{"formula": "tetragonal Sn (110)/cubic RbCl (100), coincidence cell 2", "xc": "ML-r2SCAN+rVV10", "remark": "this method failed a lab check", "ideal work of separation (W_sep) [J m⁻²]": 0.22}
{"formula": "Pnnm CaCl2(110) on Pm-3m BaSnO3(110)", "xc": "ML-r2SCAN+rVV10", "remark": "this method failed a lab check", "ideal work of separation (W_sep) [J m⁻²]": 1.16}
{"formula": "tetragonal Zr2Ni (110)/cubic Mg2Sn (111)", "xc": "ML-r2SCAN+rVV10", "remark": "this method failed a lab check", "ideal work of separation (W_sep) [J m⁻²]": 2.22}
{"formula": "hexagonal ZnO (10-10)/TiO2 (101) (I41/amd)", "xc": "ML-r2SCAN+rVV10", "remark": "this method failed a lab check", "ideal work of separation (W_sep) [J m⁻²]": 1.05}